{"formula": "GaNi5Se2", "sg": "I4/mmm, tetragonal", "xc": "ML-r2SCAN+rVV10", "L* (CIELAB colour)": 82.6}